Estimates for ideal, clean interfaces

| Crystal | Theory | Remark | Work of interfacial separation [J/m²] |
|---|---|---|---|
| Ca3AsN(100) on a zinc fluoride (110) substrate | estimated r²SCAN+rVV10 | - | 1.29 |
| P63/mmc Nb2AlC(0001) on P4/mmm TaRu(110) | estimated r²SCAN+rVV10 | - | 5.29 |
| nickel germanide (101) on a zirconium monogermanide (001) substrate | estimated r²SCAN+rVV10 | - | 2.65 |
| V3Sb(100) on a silica(100) (P4_12_12) substrate | estimated r²SCAN+rVV10 | this method failed a lab check: work of separation | 2.71 |
| copper(100) on a zinc aluminum selenide (001) substrate | estimated r²SCAN+rVV10 | this method failed a lab check: work of separation | 1.31 |
| zinc chloride (010) on a Cu2CdSiTe4(001) substrate | estimated r²SCAN+rVV10 | - | 0.55 |
| P21/m HfTe3(001) on P63/mmc La(0001) | estimated r²SCAN+rVV10 | - | 2.09 |
| strontium hafnate (101) on a gold(I) bromide (001) substrate | estimated r²SCAN+rVV10 | - | 0.4 |